{"formula": "BiTl3Au", "sg": "C2/m, No. 12", "xc": "ML-r2SCAN meta-GGA", "bulk modulus [GPa]": 34}
{"formula": "SnAgCa3", "sg": "Cmcm, No. 63", "xc": "ML-r2SCAN meta-GGA", "bulk modulus [GPa]": 34}
{"formula": "Mn16CaO32", "sg": "P1, No. 1", "xc": "ML-r2SCAN+U", "bulk modulus [GPa]": 92}
{"formula": "Ga5Pd4Rh", "sg": "P4/mmm, No. 123", "xc": "ML-r2SCAN meta-GGA", "bulk modulus [GPa]": 168}
{"formula": "Ga7AlSe20", "sg": "I212121", "xc": "ML-r2SCAN+rVV10", "bulk modulus [GPa]": 27}
{"formula": "Pb3RhY3Ge2", "sg": "P-62m, No. 189", "xc": "ML-r2SCAN meta-GGA", "bulk modulus [GPa]": 77}
{"formula": "CsBO2", "sg": "P41, No. 76", "xc": "ML-r2SCAN meta-GGA", "bulk modulus [GPa]": 26}
{"formula": "Y8P3OSe4", "sg": "R-3m, No. 166", "xc": "ML-r2SCAN meta-GGA", "bulk modulus [GPa]": 88}